Estimated by a model fitted to DFT

orthorhombic disilicon dinitride oxide, B_i migration, net charge 0 / ML-estimated HSE / migration barrier 1.99 eV
ZnTe (F-43m), Mo migration by the interstitial mechanism, zinc-blende, charge 0 / surrogate r²SCAN / migration barrier 0.75 eV